Machine-learning estimates for known or invented materials

When amorphous Si60Sb7Se33 is calculated with ML-r2SCAN+D3 (remark: a learned potential made the glass), the estimated Eg (without band tails) is 1.61 eV.